Neural-network predictions for materials that may not exist

We ran ML-r²SCAN+rVV10 on C18H16Cl2N2O10(001) surface (space group P-1) (from the bulk band edges) and found that its ionization potential is 6.08 eV. We ran ML-HSE06 hybrid DFT on W4HgS8(115) surface (space group Amm2) (from the bulk band edges) and found that its ionization potential is 5.45 eV. When the (01-12) surface of W2MoTe2S4 (space group R-3) (from the bulk band edges) is calculated with ML-HSE06 hybrid DFT, the ionization potential is 5.10 eV. We ran ML-r2SCAN meta-GGA on Be2SiS2Br4(321) surface (space group Ibam) (from the bulk band edges) and found that its ionization potential is 6.73 eV. We ran ML-HSE06 hybrid DFT on GaKSi2O6(011) surface (space group C2/c) (from the bulk band edges) and found that its ionization potential is 8.04 eV. We ran ML-r2SCAN meta-GGA on Zr3La4O12(001) surface (space group P-1) (from the bulk band edges) and found that its ionization potential is 6.19 eV. We ran ML-r2SCAN meta-GGA on La2AsCuS5(100) surface (space group Pnma) (from the bulk band edges) and found that its ionization potential is 5.12 eV. When the (021) surface of SiSe2 (space group Ibam) (from the bulk band edges) is calculated with ML-r²SCAN+rVV10, the ionization potential is 5.92 eV. When CsSbAs(133) surface (space group Fmmm) (from the bulk band edges) is calculated with ML-HSE06 hybrid DFT, the ionization potential is 3.41 eV. When double perovskite IrLa2LiO6(010) surface (from the bulk band edges) is calculated with ML-r2SCAN meta-GGA, the ionization potential is 4.74 eV. We ran ML-HSE06 hybrid DFT on the (010) surface of Fe4O3(PO4)2 (space group P-1) (from the bulk band edges) and found that its ionization potential is 8.15 eV. When Bi2Co4Ti3Sb2(110) surface (space group I-42m) (from the bulk band edges) is calculated with ML-r2SCAN meta-GGA, the ionization potential is 4.48 eV. When the (201) surface of CuZnO2 (space group Cmme) (from the bulk band edges) is calculated with ML-r2SCAN meta-GGA, the ionization potential is 5.05 eV. When Ba2AlF7(201) surface (space group Pnma) (from the bulk band edges) is calculated with ML-HSE06 hybrid DFT, the ionization potential is 9.48 eV. We ran ML-HSE06 hybrid DFT on AlBeLa3Te7(10-10) surface (space group P6_3) (from the bulk band edges) and found that its ionization potential is 5.15 eV. We ran ML-r²SCAN+rVV10 on the (013) facet of K2CuCl3 (potassium trichlorocuprate(I)) (space group Pnma) (from the bulk band edges) and found that its ionization potential is 4.14 eV.